Source of all values: a machine-learned model estimating the named method's output, not calculations or measurements. Some random noise has been added.

Entry for the amorphous Sc0.9Al0.1O1.5/Si(001) heterointerface hosting one C atom in an interstitial position (remark: an idealized interface; a learned potential made the glass): ML-predicted r2SCAN interface segregation energy (referenced to the dopant inside the semiconductor, negative if the best interface site attracts it) = -1.3 eV.
System: the Nb3Ga2 (relaxed from COD 1523839)/Si(110) heterointerface hosting an interstitial O atom (remark: an idealized interface); functional: ML-predicted r2SCAN; segregation energy (minimum dopant energy over interface sites minus its energy within the semiconductor): -0.3 eV.
In the case of Ir on Si(110) with substitutional Al at the interface (remark: an idealized interface), the segregation energy per atom (most stable interface position minus a position inside the semiconductor) from ML-predicted r2SCAN is -1.7 eV.
For a single S interstitial at the ReSi (relaxed from COD 4124670)/Si(111) interface (remark: an idealized interface), ML-predicted r2SCAN gives the bulk-to-interface transfer energy (dopant energy at the best interface site minus that in the semiconductor) as -1.77 eV.
For In occupying one Si site in the interfacial region of V3Ge/Si(001) (remark: an idealized interface), the ML-predicted r2SCAN best-site segregation energy is -1.43 eV.
If you need the dopant segregation energy (positive if the dopant prefers the semiconductor interior to every interface site) for the Zn interstitial at the boundary between Si(111) and a film of W (bcc) (remark: an idealized interface), ML-predicted r2SCAN gives about -1.3 eV.
In the case of an interface between ZrNi3 and Si(001) containing vanadium at an interstitial site (remark: an idealized interface), the segregation energy (dopant energy at the best interface site minus that inside the semiconductor) from ML-predicted r2SCAN is about -1.9 eV.
For the energy of segregation (dopant at the optimal interface site minus dopant in the semiconductor) for substitutional As on the Si site at the interface of Al on Si(111) (remark: an idealized interface), the ML-predicted r2SCAN value is -0.7 eV.
